# A fitted model's guesses for possibly hypothetical materials

| crystal | space group | functional | result |
|---|---|---|---|
| Y₂Mg₄RhCu intermetallic | Amm2 | ML-r2SCAN | largest intraband plasma frequency 4.44 eV |
| VW₄Cr intermetallic | P4/mmm | ML-r2SCAN | density of states at the Fermi level with spin-orbit coupling 0.423 per eV per atom |
| Rb3BiAs2O6 | P-3m1 | ML-r2SCAN shifted to the HSE06 gap+SOC | static refractive index n(0) 1.94 |
| MgV₂Ga₄ intermetallic | I4/mmm | ML-r2SCAN | mean sound velocity v_m 3.70 km s⁻¹ |
| Zr2SnO2 | I4/mmm | ML-r2SCAN | D_calc 6.80 g/cc |
| Mg(NO3)2 | R-3 | ML-r2SCAN | vibrational contribution to the free energy at 100 K 108.1 meV atom⁻¹ |
| SrBaAuRh intermetallic | Amm2 | ML-r2SCAN | Debye characteristic temperature 169 K |
| Hf4CoC2 | Cmcm | ML-r2SCAN | ω_p,min 1.55 eV |
| MgGeAsN | Cc | ML-r2SCAN | highest zone-center longitudinal optical phonon frequency 690 cm⁻¹ |
| Ca₃CeC₉Se₃O₁₂ | Pm | ML-r2SCAN | Debye characteristic temperature 337 K |
| HgPO₃F | P2₁/c | ML-r2SCAN+rVV10 and r2SCAN | polaronic binding energy of a hole 235 meV |
| Sr₂PdGa₄Ag₃ intermetallic | P4̄m2 | ML-r2SCAN | ρλ 13.1 ×10⁻¹⁶ Ω m² |
| Mg₂MnWC₄ (magnesium manganese tungsten carbide) | Cmmm | ML-HSE06 | E(lowest non-FM order) − E(FM) -20 meV per magnetic atom |
| K₆Be₃(BO₃)₄ | P1̄ | ML-r2SCAN | valence-band density-of-states effective mass 11.6 m₀ |
| CuGe₂BP₄ | I4̄ | ML-r2SCAN+rVV10 shifted to the HSE06 gap | ideal solar conversion efficiency of a 0.5 micron thick PV cell without phonon-assisted absorption 13.3 % |
| AgGa3 | Pm-3m | ML-r2SCAN | interband imaginary permittivity ε″ at 3 eV 7.03 |
| Cu₆GeMoS₈ | F4̄3m | ML-r2SCAN+rVV10 and r2SCAN | electron polaron binding energy 7 meV |
| RbSnPO₄ | P2₁ | ML-r2SCAN+U | mean sound velocity v_m 2.18 km s⁻¹ |
| WMo₃Re₄ intermetallic | C2 | ML-r2SCAN | solar absorptance α_s (opaque) 34.2 % |
| Hf₃AlGa₁₈Ge₃Bi₅ | Pmm2 | ML-r2SCAN | lowest principal unscreened plasma frequency 2.04 eV |
| HfZr2ScAu4O10 | C2 | ML-r2SCAN+U | average volume per atom 14.2 Å^3/atom |
| Li15MnPd6Pt2 | I4/mmm | ML-r2SCAN | vibrational contribution to the free energy at 298 K 2 meV atom⁻¹ |
| NbS3 | P21/c | ML-r2SCAN+rVV10 and r2SCAN | polaronic binding energy of a hole 11.2 meV |
| Fe₂Pt₉Si (iron platinum silicide) | P4/mmm | ML-r2SCAN | saturation magnetization 0.013 T |
| ZnIn₂O₄ (zinc indate) | Fd3̄m | ML-r2SCAN+U | magnetic moment 0.000 μ_B/atom |
| MgMnTi(PO4)3 | Cc | ML-r2SCAN+U | energy separation to the next conduction band of the same spin 0.14 eV |
| C₁₄H₈Nb₂O₆U | P3m1 | ML-r2SCAN+rVV10 | predicted lowest direct energy gap with spin–orbit effects 1.11 eV |
| CuHfMoS₄ (copper hafnium molybdenum sulfide) | Imma | ML-r2SCAN shifted to the HSE06 gap | ideal solar conversion efficiency of a 0.5 micron thick PV cell without phonon-assisted absorption 27.1 % |
| Ca2AgSn4Bi2 | Pm | ML-r2SCAN | density of states at the Fermi level 0.388 per eV per atom |
| La₃AsSBr | P2₁/m | ML-r2SCAN | ρλ figure of merit along the worst transport axis 61 ×10⁻¹⁶ Ω m² |
| Y₂Sb₂AlP | P4mm | ML-r2SCAN | visible light transmittance of a 10 nm film 32.4 % |
| Rb₁₂Zn₃AgGe₁₆ (rubidium zinc silver germanide) | P321 | ML-r2SCAN shifted to the HSE06 gap | ideal solar conversion efficiency of a 0.5 micron thick PV cell without phonon-assisted absorption 26.0 % |